Y<sub>3</sub>Mg<sub>3</sub>Ga<sub>3</sub>W<sub>2</sub>O<sub>18</sub> (space group Ibam) by ML-DFT-r2SCAN → volume 11.5 Å³/atom